Rough figures, taken from calculations and perturbed at random

We ran approximate HSE06 on a complex of a La atom occupying a Hf site and Mg replacing a Hf atom in polar orthorhombic HfO2 and found that its energy of the -1/-3 transition above the valence band top is 1.77 eV.